README: all listed values are machine-learned estimates of what the stated method would give and should not be cited as calculations or measurements. Some random noise has been added.

Density functional theory with ML-predicted r²SCAN puts the work of adhesion (energy per area to part the interface into relaxed surfaces, leaving the impurity where the energy is lower) for Zn(0001) deposited over oxygen at an areal density of 8.9 nm^-2 on Al$_2$O$_3$(0001) (corundum type) (remark: not checked against measurements) at 1.6 J/m^2.
The short answer is that the ML-predicted r²SCAN best-site segregation energy for one nickel atom in an interstitial position in the interfacial region of FeB$_4$ (relaxed from COD 1512396)/Si(110) (remark: an idealized interface) is -1.87 eV.
If you need the binding energy (positive if they attract) (between neutral defects) for the Al$_{i}$-B$_{i}$ associate in zinc-blende SiGe (F$\bar{4}$3m, atomically ordered alloy), ML-predicted HSE06 gives about 2.2 eV.
Next is the Al(111)/B-terminated aluminium diboride-structured ZrB$_2$(0001) junction incorporating a sheet density of 9.9e14 oxygen atoms per cm² (remark: this method has passed no lab check, and failed one on pairs that react), where ML-predicted r2SCAN+rVV10 puts the relaxed adhesion energy (work per area to split the interface, minimized over which surface keeps the impurity) at 2.80 J/m^2.
Q: What is the ML-predicted r²SCAN impurity-modified work of separation for the TiN(001)/SiO$_2$(0001) (quartz type) stack with 0.46 ML of nitrogen between the layers (remark: not checked against measurements)? A: 0.2 J/m^2.
Evaluating the relaxed work of separation (impurity left on the energetically preferred surface) for Pb(001) on Sn-terminated 211 MAX-structured Zr$_2$SnC(0001) with 2.2 fluorine atoms per square nanometre between them (remark: not checked against measurements) with ML-predicted r²SCAN gives 0.7 J/m^2.
Turning to the Sb(0001)/CuAl2-structured W$_2$B(101) interface with 10.9 chlorine atoms per square nanometre (remark: not checked against measurements), the ML-predicted r²SCAN relaxed separation work (lower of the values for leaving the impurity on the film or on the substrate) amounts to 0.10 J/m^2.
Modelling the Cu(111)/Al$_2$O$_3$(11$\bar{2}$0) (corundum type) junction incorporating oxygen at a coverage of 2/3 ML (remark: this method failed a lab check: a work of adhesion's change between two substrates) with ML-predicted r2SCAN+rVV10, one finds that the work of adhesion (energy per area to part the interface into relaxed surfaces, leaving the impurity where the energy is lower) is 1.1 J/m^2.
Entry for a single hafnium interstitial where Fe$_3$Si (D03) meets SiGe(110) (remark: an idealized interface): ML-predicted r²SCAN energy of segregation (dopant at the optimal interface site minus dopant in the semiconductor) = -2.66 eV.
For reference, the ML-predicted HSE06 pair dissociation energy (energy needed to split the neutral pair into isolated neutral defects) for substitutional beryllium on the Mo site paired with a single titanium adatom at nearest-neighbour distance in single-layer MoS$_2$ is 5.3 eV.
